Formula, Functional, Remark, Schottky barrier Φn [eV]
YPd3 on H-terminated diamond(001), ML-r²SCAN with HSE06 band edges, this method failed a lab check, 4.07
interface between MoN and c-BN(001), ML-r²SCAN with HSE06 band edges, this method failed a lab check, 3.89
interface between TaPd₂ and InGaP₂(001), ML-r²SCAN with HSE06 band edges, this method failed a lab check, 0.82
interface between CuAl₂ and diamond(111), ML-r²SCAN with HSE06 band edges, this method failed a lab check, 4.44
interface between Ta₃Sn and ZnO(0001), ML-r²SCAN with HSE06 band edges, this method failed a lab check, -0.69
interface between TiGa₃ and GaN(101̄0), ML-r²SCAN with HSE06 band edges, this method failed a lab check, 0.59
interface between VGe₂ and BAs(110), ML-r²SCAN with HSE06 band edges, this method failed a lab check, 1.46
PdZn on AlN(000-1), ML-r²SCAN with HSE06 band edges, this method failed a lab check, 3.49
interface between Hf₅Ga₃ and Si(110), ML-r²SCAN with HSE06 band edges, this method failed a lab check, 0.36
PtSn on 4H-SiC(000-1), ML-r²SCAN with HSE06 band edges, this method failed a lab check, 1.18
interface between NbAl₃ and GaP(100), ML-r²SCAN with HSE06 band edges, this method failed a lab check, 1.00
interface between HfGa₂ and β-Ga₂O₃(001), ML-r²SCAN with HSE06 band edges, this method failed a lab check, -0.05